Values estimated by a neural network for possibly hypothetical materials (not first-principles results)

[an ML model of a learned potential] non-crystalline Y₀.₅₅Al₀.₃₂Si₀.₀₉Ta₀.₀₄O₁.₅₈: mass density = 4.50 g/cm³
[an ML model of a learned potential] non-crystalline silicon aluminum titanium oxynitride (Si₀.₇₂Al₀.₁₈Ti₀.₁O₁.₃₄₂N₀.₃₇₉): mass density = 2.58 g/cm³
[an ML model of a learned potential] non-crystalline Ta₀.₆₇Si₀.₁₉Sr₀.₀₉Sc₀.₀₅O₂.₂₂: mass density = 5.76 g/cm³
[an ML model of a learned potential] non-crystalline magnesium silicon oxynitride (Mg₀.₆₃Si₀.₃₇O₀.₈₆₅N₀.₃₃₆): mass density = 2.84 g/cm³
[an ML model of a learned potential] non-crystalline Al₀.₄₃Mg₀.₃₇Ta₀.₂O₁.₅₂: mass density = 4.45 g/cm³
[an ML model of a learned potential] amorphous As45Al11Se21S23: mass density = 3.79 g/cm³
[an ML model of a learned potential] non-crystalline Ga₀.₃S₀.₂₉Se₀.₁₉Al₀.₁₃Sb₀.₀₉: mass density = 3.94 g/cm³
[an ML model of a learned potential] amorphous Cu39Ta32Si29 oxide: mass density = 4.67 g/cm³
[an ML model of a learned potential] non-crystalline magnesium silicon scandium oxynitride (Mg₀.₅₁Si₀.₄₃Sc₀.₀₆O₀.₈₅₆N₀.₄₀₃): mass density = 2.89 g/cm³
[an ML model of a learned potential] non-crystalline silicon titanium yttrium oxynitride (Si₀.₇₃Ti₀.₂₂Y₀.₀₅O₁.₀₅N₀.₆₁₇): mass density = 3.02 g/cm³
[an ML model of a learned potential] non-crystalline Se₀.₇₇As₀.₁₈Ge₀.₀₅: mass density = 4.13 g/cm³
[an ML model of a learned potential] non-crystalline silicon tantalum oxynitride (Si₀.₆₉Ta₀.₃₁O₁.₁₉₂N₀.₆₄₂): mass density = 4.34 g/cm³